1. monoclinic MgPt3Ag6 (space group No. 11), single Pt ↔ Mg site swap, charge: 0: ML-r²SCAN E_f (close antisite pair) 0.63 eV